Machine-learning estimates, not calculations

When a pair made of an I substitutional on C and a C vacancy in 4H-SiC is calculated with surrogate HSE06, the E<sub>bind</sub> (positive = bound) for I<sub>C</sub><sup>••</sup> + V<sub>C</sub><sup>×</sup> -> (I<sub>C</sub>-V<sub>C</sub>)<sup>••</sup> is 2.66 eV.